Estimates for ideal, clean interfaces

crystal  theory  remark  work of separation [J/m²]
rhombohedral InSe (0001) deposited on orthorhombic TlI (111)  ML-estimated r²SCAN+rVV10  -  0.22
orthorhombic YSi (010) deposited on hexagonal LiPd (10-10)  ML-estimated r²SCAN+rVV10  -  3.09
AgMg(110) on TaN(10−10) (tungsten carbide structure)  ML-estimated r²SCAN+rVV10  this method has passed no lab check, and failed one on pairs that react  1.68
tetragonal CoPt (001) deposited on trigonal BeF2 (10-10)  ML-estimated r²SCAN+rVV10  this method failed a lab check: work of separation  0.75
bcc Nb (110) deposited on rhombohedral SrZrN2 (10-14)  ML-estimated r²SCAN+rVV10  this method failed a lab check: work of separation  1.8
ZrSi2-type HfGe2 (010) deposited on C15 YRh2 (111)  ML-estimated r²SCAN+rVV10  -  3.34
A15 Nb3Au (110) deposited on MAX-phase Ti2AlN (0001)  ML-estimated r²SCAN+rVV10  -  4.46
rhombohedral MoB2 (01-12) deposited on CsCl-type ThTe (100)  ML-estimated r²SCAN+rVV10  -  3.88
trigonal Ti3O (0001) deposited on β-Ta2N (0001)  ML-estimated r²SCAN+rVV10  -  6.62
I-42d CuInSe2(110) on P21/c As2S3(010)  ML-estimated r²SCAN+rVV10  -  0.32
Fm-3m ScSe(100) on R-3c NaNO3(11-20)  ML-estimated r²SCAN+rVV10  this method failed a lab check: work of separation  1
P3112 V6C5(0001) on Pm-3m MgPd(110)  ML-estimated r²SCAN+rVV10  -  3.08
cubic NiMnSb (100) deposited on orthorhombic Rb2S3 (100)  ML-estimated r²SCAN+rVV10  this method failed a lab check: work of separation  1.56
cubic PbS (100) deposited on rhombohedral RbDyS2 (0001)  ML-estimated r²SCAN+rVV10  -  0.21
hexagonal LiPd (10-11) deposited on hexagonal La (0001)  ML-estimated r²SCAN+rVV10  -  2.07
Pm-3m ZrRu(100) on R-3 ScCl3(0001)  ML-estimated r²SCAN+rVV10  this method failed a lab check: work of separation  0.85
tetragonal YB4 (100) deposited on wurtz-stannite AgCd2GaS4 (100)  ML-estimated r²SCAN+rVV10  this method failed a lab check: work of separation  1.96
Fm-3m ScS(100) on Pm-3m Mg3NF3(100)  ML-estimated r²SCAN+rVV10  this method failed a lab check: work of separation  0.49
tetragonal TaO2 (110) deposited on rhombohedral TlErS2 (0001)  ML-estimated r²SCAN+rVV10  this method failed a lab check: work of separation  0.53
monoclinic Ga2Se3 (010) deposited on rhombohedral Sr2NI (10-11)  ML-estimated r²SCAN+rVV10  -  0.64
Pm-3m TiRe(100) on P42/mnm GeO2(100)  ML-estimated r²SCAN+rVV10  this method failed a lab check: work of separation  2.78
zircon-type GdVO4 (100) deposited on cubic Cs2PbCl6 (111)  ML-estimated r²SCAN+rVV10  -  0.54
tetragonal V5Si3 (110) deposited on tetragonal CrO2 (100)  ML-estimated r²SCAN+rVV10  -  3.63
rock-salt InTe (110) deposited on trigonal MgI2 (01-11)  ML-estimated r²SCAN+rVV10  this method failed a lab check: work of separation  0.25
Fd-3m YNi2(110) on Pm-3m SmRh(100)  ML-estimated r²SCAN+rVV10  -  3.95
Pm-3m MgPd(111) on F-43m BN(111)B  ML-estimated r²SCAN+rVV10  this method failed a lab check: work of separation  2.85
Sb (0001)/MoB2 (10−14) (rhombohedral MoB2 type)  ML-estimated r²SCAN+rVV10  this method has passed no lab check, and failed one on pairs that react  1.19
layered LiNbO2 (0001) deposited on rhombohedral Ba3Nb2O8 (0001)  ML-estimated r²SCAN+rVV10  -  1.49
fcc Cu (100) deposited on cubic Xe (111)  ML-estimated r²SCAN+rVV10  this method failed a lab check: work of separation  0.27
Be(0001) on Ti-ended Ti5Si3(0001) (Mn5Si3 structure)  ML-estimated r²SCAN+rVV10  this method has passed no lab check, and failed one on pairs that react  3.1
monoclinic TaON (100) deposited on tetragonal NiSi3P4 (100)  ML-estimated r²SCAN+rVV10  -  1.2
Ca(001) on MoN(10−10) (δ-MoN structure)  ML-estimated r²SCAN+rVV10  this method has passed no lab check, and failed one on pairs that react  2.24